| Formula | Symmetry | Functional | Optical permittivity ε$_{opt}$ |
|---|---|---|---|
| RbV3[BP2O8(OH)2]2·2H2O | C2/m | ML-r2SCAN+U and HSE06 | 2.7 |